Machine-learning estimates, not calculations

formula & method & remark & W$_{sep}$ [J/m^2] \\
\hline
Pmmn RuB2(001) on P63/mmc Ti(10-11) & ML-estimated r²SCAN+rVV10 & - & 5.6 \\
CuAu(101) on Li$_2$CO$_3$(001) (zabuyelite structure) & ML-estimated r²SCAN+rVV10 & this method failed a lab check: a work of adhesion's change between two substrates & 0.5 \\